Estimates, from a fitted model

# ML-estimated fundamental gap [eV]; ML-estimated heat conductivity [W/(m K)]; ML-estimated indentation hardness [GPa]
Hf0.85Sn0.15S1.92 is 1.7, 2.9, 3.16
Mo2OBr2 is 1.8, 2.5, 2.66
BAs0.75Sb0.25 is 1.6, 240, 17.1
RuCrS3 is 0.60, 4.8, 5.8
CuBaGe2O6 is 2.9, 2.7, 6.3
Li0.8H0.2Ta3Bi4O12 is 3.5, 1.2, 5.8
BH4Br4N (I41/a) is 5.1, 0.9, 0.76
InHg4As1.11Br4.89 is 2.2, 0.34, 0.69